# Output of a DFT surrogate for possibly hypothetical materials (not calculations)

Crystal	Symmetry	Functional	Modulus of rigidity (G) [GPa]
InRh4CuAl2	P4/mmm	ML-DFT-r2SCAN	93